Estimates for ideal, clean interfaces

V2C(110) [Pbcn]/La(0001) [P6_3/mmc] junction by ML-predicted r2SCAN+rVV10 → W_sep 2.8 J/m²
Ti2AlN(0001) [P6_3/mmc]/AlSb(110) [F-43m] junction by ML-predicted r2SCAN+rVV10 (remark: this method failed a lab check: work of separation) → W_sep 2.7 J/m²
RbF(100) [Fm-3m]/BaZnOS(010) [Cmcm] junction by ML-predicted r2SCAN+rVV10 → W_sep 0.3 J/m²
AlP(100) [F-43m]/LaN(100) [Fm-3m] junction by ML-predicted r2SCAN+rVV10 → W_sep 2.1 J/m²
W2C(010) [Pbcn]/TiO2(110) [P4_2/mnm] junction by ML-predicted r2SCAN+rVV10 (remark: this method failed a lab check: work of separation) → W_sep 2.2 J/m²
Ti2C(110) [Fd-3m]/Na(110) [Im-3m] junction by ML-predicted r2SCAN+rVV10 → W_sep 1.4 J/m²
Pt(100) [Fm-3m]/LaMg2(100) [Fd-3m] junction by ML-predicted r2SCAN+rVV10 → W_sep 4.5 J/m²
Tc(0001) [P6_3/mmc]/NdPdBi(110) [F-43m] junction by ML-predicted r2SCAN+rVV10 (remark: this method failed a lab check: work of separation) → W_sep 2.8 J/m²
CuAl(001) [C2/m]/InSe(0001) [P6_3/mmc] junction by ML-predicted r2SCAN+rVV10 (remark: this method failed a lab check: work of separation) → W_sep 0.7 J/m²
Sb2S3(100) [Pnma]/BaO(100) [Fm-3m] junction by ML-predicted r2SCAN+rVV10 → W_sep 0.4 J/m²
V3B4(001) [Immm]/MgRh2O4(100) [Fd-3m] junction by ML-predicted r2SCAN+rVV10 (remark: this method failed a lab check: work of separation) → W_sep 4.8 J/m²
Ac(111) [Fm-3m]/Zr5Si3(0001) [P6_3/mcm] junction by ML-predicted r2SCAN+rVV10 → W_sep 2.3 J/m²
Nb4O5(100) [P4_2/nmc]/Ba2NF(10-14) [R-3m] junction by ML-predicted r2SCAN+rVV10 (remark: this method failed a lab check: work of separation) → W_sep 1.8 J/m²
PtSi(101) [Pnma]/Rb2O(111) [Fm-3m] junction by ML-predicted r2SCAN+rVV10 (remark: this method failed a lab check: work of separation) → W_sep 0.7 J/m²
Ca2AsI(0001) [R-3m]/Li2PdO2(001) [Immm] junction by ML-predicted r2SCAN+rVV10 → W_sep 0.2 J/m²